Estimates from a network trained on simulations for possibly hypothetical materials (not simulated directly)

According to ML-r2SCAN meta-GGA, In3GaO6 (space group Pmmn) has an E(VB) − E(VB−1) of 0.003 eV.
At the ML-r2SCAN meta-GGA level, triclinic ordered CaTi0.75Zr0.25HfO5 (space group P-1) shows an E(VB) − E(VB−1) of 0.003 eV.
At the ML-r2SCAN meta-GGA level, cubic CaGa2O4 (monocalcium gallate) (space group Fd-3m) shows an E(VB) − E(VB−1) of 0.003 eV.
At the ML-r2SCAN meta-GGA level, orthorhombic La5Si3N9 (space group Aea2) shows an E(VB) − E(VB−1) of 0.014 eV.
According to ML-r2SCAN+rVV10, tetragonal PbCs2IBrCl2 (space group I4mm) has an E(VB) − E(VB−1) of 1.025 eV.
According to ML-r2SCAN meta-GGA, tetragonal NbCsN2 (space group I-42d) has an E(VB) − E(VB−1) of 0.000 eV.
According to ML-r2SCAN meta-GGA, cubic RhNa4F7 (space group F-43m) has an E(VB) − E(VB−1) of 0.000 eV.
According to ML-r2SCAN+rVV10, Pb4GeSe6 (space group Cc) has an E(VB) − E(VB−1) of 0.010 eV.
At the ML-r2SCAN+rVV10 level, monoclinic AlCs3TeH2S (space group C2/m) shows an E(VB) − E(VB−1) of 0.012 eV.
At the ML-r2SCAN meta-GGA level, monoclinic CsMgF3 (caesium magnesium fluoride) (space group C2/c) shows an E(VB) − E(VB−1) of 0.001 eV.
At the ML-r2SCAN+rVV10 level, tetragonal Ba2SbSBrO2 (space group P4/mmm) shows an E(VB) − E(VB−1) of 1.226 eV.
At the ML-r2SCAN meta-GGA level, orthorhombic ScNaGeTe3 (space group Cmcm) shows an E(VB) − E(VB−1) of 0.181 eV.
According to ML-r2SCAN+rVV10, monoclinic SnBi4S7 (space group P21/m) has an E(VB) − E(VB−1) of 0.052 eV.
According to ML-r2SCAN meta-GGA, tetragonal CuYS2 (space group I-42d) has an E(VB) − E(VB−1) of 0.034 eV.
According to ML-r2SCAN+rVV10, orthorhombic InBaP (space group P222) has an E(VB) − E(VB−1) of 0.290 eV.
At the ML-r2SCAN+rVV10 level, monoclinic NbBSKrF14 (space group C2/c) shows an E(VB) − E(VB−1) of 0.001 eV.
At the ML-r2SCAN meta-GGA level, monoclinic Sn2YBaRbO7 (space group P21/c) shows an E(VB) − E(VB−1) of 0.001 eV.
At the ML-r2SCAN meta-GGA level, trigonal UMn2Na3Se6 (space group P3m1) shows an E(VB) − E(VB−1) of 0.037 eV.
According to ML-r2SCAN meta-GGA, rhombohedral GdTlNa2Cl6 (space group R-3) has an E(VB) − E(VB−1) of 0.666 eV.
At the ML-r2SCAN+rVV10 level, monoclinic P16H9NO6 (space group Pc) shows an E(VB) − E(VB−1) of 0.006 eV.
At the ML-r2SCAN+rVV10 level, SbSeF3 (space group P31) shows an E(VB) − E(VB−1) of 0.055 eV.
According to ML-r2SCAN meta-GGA, KRbGa2H8 (space group P-3m1) has an E(VB) − E(VB−1) of 0.026 eV.
At the ML-r2SCAN meta-GGA level, Hg2GeSiP4 (space group I-4) shows an E(VB) − E(VB−1) of 0.090 eV.
At the ML-r2SCAN+rVV10 level, triclinic C6H14ClPO5 (space group P1) shows an E(VB) − E(VB−1) of 0.044 eV.